Compound	Space group	System	Theory	Result
(101) orthorhombic ScPtSn surface	Pnma	-	an ML model of the study of adsorption in HSE06 (starting from r²SCAN's structures)	H adsorption energy (HSE06) -0.49 eV
(110) orthorhombic iron monoantimonide surface	Pnma	-	ML-RPBE	ΔE_ads(OH) at the RPBE level -0.04 eV
Pd2Al	P-62m	(11-21) surface	ML-RPBE	adsorption energy of atomic hydrogen at the GGA-RPBE level -0.28 eV
(110) orthorhombic Zn4Te3S surface	Fddd	-	an ML model of the study of adsorption in HSE06+D4 (starting from r²SCAN's structures)	HSE06+D4 adsorption energy of nitrogen 2.13 eV
(010) orthorhombic LaCo2SbN surface	Cmcm	-	an ML model of the study of adsorption in HSE06+D4 (starting from r²SCAN's structures)	HSE06+D4 adsorption energy of chlorine -2.29 eV
(0001) hexagonal LaNb4Pt8 surface	P6_3/mmc	-	ML-DFT (r2SCAN)	OH adsorption energy (r2SCAN) -1.36 eV
(100) monoclinic Ba2WO4(TeO3)2 surface	C2/c	-	an ML model of the study of adsorption in HSE06+D4 (starting from r²SCAN's structures)	HSE06+D4 adsorption energy of hydrogen 0.10 eV
(11-20) trigonal Ca3TeSe2 surface	P3m1	-	an ML model of the study of adsorption in HSE06 (starting from r²SCAN+rVV10's structures)	S adsorption energy (HSE06) -0.10 eV
(100) tetragonal Fe5B2Sb surface	I4/mcm	-	ML-DFT (r2SCAN)	HCOO adsorption energy (r2SCAN) -2.00 eV
(011) orthorhombic Ag2Sn2BiPt13Au2 surface	Pmma	-	an ML model of the study of adsorption in HSE06+D4 (starting from r²SCAN's structures)	HSE06+D4 adsorption energy of hydrogen -0.90 eV
(110) orthorhombic Ca5Ga6O14 surface	Cmc2_1	-	ML-BEEF-vdW, on RPBE's structures	E_ads of CO (BEEF-vdW) -0.47 eV
(0001) hexagonal Ti3Se4 surface	P6_3/m	-	ML-DFT (r2SCAN)	E_ad of H using r²SCAN -0.73 eV